At the ML-r2SCAN meta-GGA level, Cu2ScZn4 intermetallic (I4/mmm) shows a bulk elastic modulus of 111 GPa.
According to ML-r2SCAN with HSE06 band edges, Nb on the Hf site in Ca2HfO4 (calcium hafnium oxide) (I4/mmm) (remark: further charges may be stable) has a donor level (0/+1) above Ev of 3.79 eV.
At the ML-r2SCAN meta-GGA level, C12H16O3S (P21) shows a G of 4.83 GPa.
According to ML-r2SCAN meta-GGA, Hf7WBr8 (Fm-3m) has an ωp of 1.72 eV.
At the ML-r2SCAN meta-GGA level, Rb2AgVTe2Se2 (Fdd2) (remark: without LO-TO splitting) shows a highest optical phonon frequency at Γ of 340 cm-1.
At the ML-r2SCAN with HSE06 band edges level, N on the In site in Y3InN4 (yttrium indium nitride) (I4/mmm) (remark: further charges may be stable) shows an acceptor ionization energy (−1/0) of 1.17 eV.
According to ML-r2SCAN meta-GGA, HfZrOsPdSb2 (R3m) has a predicted VBM–CBM gap of 1.12 eV.
According to ML-r2SCAN with hybrid band edges, amorphous La0.7Y0.3O1.5 on monolayer WSe2 (remark: a learned potential made the glass; this method failed a lab check) has a conduction band offset ΔEc (positive if lower in the semiconductor) of 3.04 eV.
According to ML-r2SCAN+rVV10 with HSE06 band edges, Cl on the S site in Pt2SnS6 (platinum tin sulfide) (C2/m) (in the growth that favours it most) (remark: further charges may be stable) has a midgap formation energy of 0.73 eV.
At the ML-r2SCAN meta-GGA level, amorphous SiO2/HfO2 with an oxide layer of 75% B and 25% Lu (remark: a learned potential made the glass; this method failed a lab check; the HfO2 is largely crystalline) shows a Vth change of -0.185 V.
At the ML-r2SCAN with HSE06 band edges level, Hf on the Zr site in Cs8KYZr3Sb8 (C2) (in the growth that favours it most) (remark: further charges may be stable) shows a midgap formation energy of 0.03 eV.
According to ML-HSE06 hybrid DFT, O22H42 (P-1) has a predicted VBM–CBM gap of 5.92 eV.
According to ML-r2SCAN meta-GGA, KBa2VO5 (potassium barium vanadium oxide) (I4/mcm) has a G of 30.6 GPa.
At the ML-r2SCAN meta-GGA level, Si4Ni4Pd2Pt7 (Cm) shows a predicted VBM–CBM gap of 0.00 eV.
At the ML-HSE06 hybrid DFT level, Na3Ba(CO3)(PO4) (P21) shows an optical permittivity ε_opt of 2.40.
According to ML-DFT (PBEsol), the (11-1) surface plane of TaMoN2 (tantalum molybdenum nitride) (C2/m) has an electron work function of 3.95 eV.